Approximate values from a learned model:

Ba₂O₈Ti₃ [Cmmm, no. 65]
functional: ML-HSE06 hybrid DFT
remark: without LO-TO splitting
highest zone-center phonon: 790 cm⁻¹

Al₂CuGa₂PSb₂Te₂(100) surface [I-4m2, no. 119]
functional: ML-r2SCAN+rVV10
ionization energy: 4.86 eV

ClNbO₅W₂ [Pm, no. 6]
functional: ML-HSE06+D3
formation energy: -2.00 eV per atom

film of hexagonal YSi₂(10-11) on BeS(110)
functional: ML-r2SCAN+rVV10 with HSE06 band edges
remark: this method failed a lab check
electron barrier: 1.54 eV

rhodium diarsenide [P2₁/c, no. 14], substitutional La on the As site (La_As)
functional: ML-HSE06 hybrid DFT
remark: further charges may be stable
transition level above valence band (+1/0): 0.16 eV

WNi₄ on β-Ga₂O₃(100)
functional: ML-r2SCAN meta-GGA
interface energy: 2.31 J/m²

AlGeZr₂(111) surface [Amm2, no. 38]
functional: ML-DFT (PBEsol)
surface energy: 1.74 J/m²

O₄Ra₂Zr [I4/mmm, no. 139], interstitial O (Oᵢ), in the growth that favours it most
functional: ML-r2SCAN with HSE06 band edges
remark: further charges may be stable
formation energy with Fermi level in mid gap: 1.36 eV

BaAg2In2 [Pnma]
functional: ML-r2SCAN meta-GGA
shear modulus: 14.8 GPa

CuNd₂O₅Sr [P4/mbm, no. 127]
functional: ML-HSE06 hybrid DFT
electronic permittivity: 4.36

Mg₅NdNi(010) surface [Cmcm, no. 63]
functional: an ML model of the study of adsorption in HSE06 (starting from r2SCAN's structures)
adsorption energy of S by HSE06: -2.48 eV

Al₂C₂Sm [P6₃/mmc, no. 194]
functional: ML-r2SCAN meta-GGA
bulk modulus: 150 GPa